Cd<sub>2</sub>OS (Cm) by ML-r2SCAN meta-GGA (remark: without LO-TO splitting) => ω<sub>max</sub>(Γ) 441 cm⁻¹
ZnHfF6 (R-3) by ML-r2SCAN meta-GGA (remark: without LO-TO splitting) => ω<sub>max</sub>(Γ) 637 cm⁻¹
Y<sub>2</sub>O<sub>2</sub>(CrO<sub>4</sub>) (I4<sub>1</sub>/acd) by ML-r2SCAN meta-GGA (remark: without LO-TO splitting) => ω<sub>max</sub>(Γ) 985 cm⁻¹
LiCrO<sub>2</sub> (R-3m) by ML-r2SCAN+U (remark: without LO-TO splitting) => ω<sub>max</sub>(Γ) 603 cm⁻¹
MnSeO3 (P21/m) by ML-r2SCAN+rVV10 (remark: without LO-TO splitting) => ω<sub>max</sub>(Γ) 823 cm⁻¹
Mg<sub>3</sub>O<sub>2</sub>F<sub>4</sub> (F-43m) by ML-r2SCAN+U (remark: without LO-TO splitting) => ω<sub>max</sub>(Γ) 790 cm⁻¹
In<sub>3</sub>GaSb<sub>4</sub> (I-42m) by ML-r2SCAN+rVV10 (remark: without LO-TO splitting) => ω<sub>max</sub>(Γ) 205 cm⁻¹
Ra<sub>2</sub>LaSbO<sub>6</sub> (P1) by ML-r2SCAN meta-GGA (remark: without LO-TO splitting) => ω<sub>max</sub>(Γ) 706 cm⁻¹
Sr2Nb2O7 (P-1) by ML-HSE06 hybrid DFT (remark: without LO-TO splitting) => ω<sub>max</sub>(Γ) 905 cm⁻¹
YSi<sub>2</sub> (I4<sub>1</sub>/amd) by ML-r2SCAN meta-GGA (remark: without LO-TO splitting) => ω<sub>max</sub>(Γ) 415 cm⁻¹
Y<sub>5</sub>C<sub>2</sub>Te<sub>3</sub> (P6<sub>3</sub>/mmc) by ML-r2SCAN meta-GGA (remark: without LO-TO splitting) => ω<sub>max</sub>(Γ) 497 cm⁻¹
BeGe<sub>2</sub>Si<sub>3</sub>As<sub>2</sub> (P-4m2) by ML-r2SCAN meta-GGA (remark: without LO-TO splitting) => ω<sub>max</sub>(Γ) 538 cm⁻¹